Approximate values: calculated results with some random noise added.

Next is V(O)–V(O) in rutile (TiO2) (remark: sensitive to the host's soft mode; v_O–v_O(+4) may not be converged), where approximate DFT-HSE06 puts the binding energy of the complex for Fermi level at the host's own trapped hole's level (positive = bound) at about 0.53 eV.
[approximate DFT-HSE06] The transition level ε(-2/-1) measured from the VBM for Li(i)–Sr(Hf) in monoclinic HfO2 (No. 14) (remark: at or just beyond a band edge in HSE06) is 5.8 eV.
The value we adopt for the approximate HSE06 + spin-orbit coupling change in electron barrier height (ΔΦB,n) of Se for Si in plane 5 (site 1, with 1 Ge and 3 Si as neighbours) at a contact of amorphous Ti0.33(Si,Ge)0.67 on Si0.5Ge0.5, sample 4 is about -0.66 eV.
The CBM of β-Ga2O3 relative to β-Al0.75In0.5Ga0.75O3 that approximate dielectric-dependent hybrid + spin-orbit coupling assigns to the interface of β-Al0.75In0.5Ga0.75O3 with β-Ga2O3 (substrate: β-Ga2O3(−201)) is about -0.16 eV.
The band line-up shift (GaP minus Si) that approximate DFT-HSE06 assigns to the GaP/Si(001) heterojunction with N replacing an interfacial Si atom (1.69×10¹⁴ atoms/cm²) (remark: another sort of site lies lower) is about -0.04 eV.
The value we adopt for the approximate DFT-HSE06 band offset shift (In0.5Al0.5As − In0.5Ga0.5As) of Sc in place of Al, Ga or In at the interface of In0.5Al0.5As on In0.5Ga0.5As(001) (1.44×10¹⁴ per cm²) is about 0.00 eV.
We report the approximate DFT-r2SCAN free energy of grain boundary segregation for Te solute in Ag at 800 K as -0.35 eV.
What does approximate DFT-HSE06 give for the binding energy of the complex for neutral pair from neutral constituents (positive = bound) of V(O)–Cu(Zn) in wurtzite ZnO (No. 186)? about 0.33 eV.
We consider Ru migration by the interstitial mechanism in HfSiO4 (I41/amd, zircon-type, charge +2) (remark: At the highest saddle the closed shell isn't the lowest electronic state; If the spin changes on the way, to 2 unpaired electrons, the barrier in r2SCAN could be as low as 1.84 eV; If the spin changes on the way, to 2 unpaired electrons, the barrier in HSE06 could be as low as 1.96 eV), for which the approximate DFT-HSE06 [0 0 1] migration barrier is about 2.08 eV.
For a system consisting of Al on Sn's site next to a vacancy of O in rutile SnO2 (P42/mnm), the approximate DFT-r2SCAN lowest total energy found for defects 4.67 Å apart minus that of the nearest pair in the +1 charge state is about 0.85 eV.
According to approximate DFT-HSE06, the binding energy of the complex for neutral pair from neutral constituents (positive = bound) for Li(i)–N(As) in zincblende GaAs equals 0.4 eV.
